Surrogate-model predictions (not simulated directly).

Calculations on La$_2$ScInO in #123 with ML-r2SCAN+rVV10 yield an estimated energy band gap of 0.0 eV.